Approximate values: calculated results with some random noise added.

The short answer is that the approximate r2SCAN upper bound for the barrier height of long-range 3-D migration for the C–vacancy pair moving on the O sublattice in HfO₂ (#29, polar orthorhombic, q=-2) is 3.04 eV.
The approximate r2SCAN result for the upper bound for the barrier height of long-range 3-D migration of B migration by the vacancy mechanism in SiC (P63mc, 4H, on C's site, paired with a vacancy of C, charge -1) is 4.1 eV.
For the upper bound for the barrier height of long-range 3-D migration of Al migration by the interstitial mechanism in SiC (P63mc, 4H, charge +3), approximate r2SCAN yields about 3.0 eV.
The upper bound for the barrier height of long-range 3-D migration obtained with approximate r2SCAN for interstitial H (Hᵢ) diffusion in Si₂N₂O (#36, orthorhombic, q=+1) is about 2.08 eV.
The upper bound for the barrier height of long-range 3-D migration for interstitial Cl (Clᵢ) diffusion in Ga₂O₃ (#12, β-phase, q=-1), according to approximate r2SCAN, is about 2.23 eV.
Evaluating the upper bound for the barrier height of long-range 3-D migration for the S–vacancy pair moving on the O sublattice in La₂O₃ (#164, hexagonal, q=0) (remark: At the highest saddle the closed shell isn't the lowest electronic state; In r2SCAN a state with 2 unpaired electrons is lower at the lowest form or the saddle, and no path was calculated in it) with approximate r2SCAN gives 3.07 eV.
For a system consisting of the F–vacancy pair moving on the O sublattice in ZrO₂ (#137, tetragonal, q=+1) (remark: At the highest saddle the closed shell isn't the lowest electronic state), the approximate r2SCAN upper bound for the barrier height of long-range 3-D migration is 1.98 eV.
Within approximate r2SCAN, the upper bound for the barrier height of long-range 3-D migration for interstitial H (Hᵢ) diffusion in La₂O₃ (#164, hexagonal, q=+1) comes to about 0.43 eV.
For the La–vacancy pair moving on the Ge sublattice in GeO₂ (#136, rutile, q=-5), the upper bound for the barrier height of long-range 3-D migration expected from approximate r2SCAN is about 3.3 eV.
Checked the approximate r2SCAN (0 0 1) in-plane migration barrier (upper bound) for interstitial Ag (Agᵢ) diffusion in InGaZnO₄ (#10, ordered crystalline, q=+2, unpaired electrons: 1) (remark: In r2SCAN a form with the displaced host atom further from the guest, or the host further rearranged, lies up to 0.2 eV below the lowest compact form) and got about 1.3 eV.
[approximate r2SCAN] The upper bound for the barrier height of long-range 3-D migration for B migration by the interstitial mechanism in HfO2 (Pca21, polar orthorhombic, charge +3) is about 2.64 eV.
The approximate r2SCAN data give the (1 0 0) in-plane migration barrier (upper bound) for C migration by the vacancy mechanism in ZrO2 (P21/c, monoclinic, on O's site, paired with a vacancy of O, charge 0) as 2.6 eV.
If you need the upper bound for the barrier height of long-range 3-D migration for interstitial B (Bᵢ) diffusion in HfSiO₄ (#141, zircon-type, q=+3), approximate r2SCAN gives about 2.5 eV.
If approximate r2SCAN is used for the Ge–vacancy pair moving on the Zr sublattice in ZrO₂ (#14, monoclinic, q=-4), the resulting upper bound for the barrier height of long-range 3-D migration is 3.38 eV.
The approximate r2SCAN prediction for the (0 1 0) in-plane migration barrier (upper bound) of interstitial B (Bᵢ) diffusion in ordered Hf₀.₅Zr₀.₅O₂ (#7, ordered ferroelectric, q=-1) is about 2.35 eV.
Property: upper bound for the barrier height of long-range 3-D migration; system: interstitial Ru (Ruᵢ) diffusion in ZrO₂ (#14, monoclinic, q=+1, unpaired electrons: 1); approximate r2SCAN value: 3.6 eV.
Turning to Li migration by the interstitial mechanism in La2O3 (P-3m1, hexagonal, charge +1) (remark: The lowest form's or the saddle's largest moves, in the smaller cell and then in HSE06, add up to over 0.8 Å, so HSE06's value is less sure), the approximate r2SCAN upper bound for the barrier height of long-range 3-D migration amounts to about 1.19 eV.
System: the Zr–vacancy pair moving on the Hf sublattice in HfO₂ (#14, monoclinic, q=-4); functional: approximate r2SCAN; (1 0 0) in-plane migration barrier (upper bound): 3.2 eV.
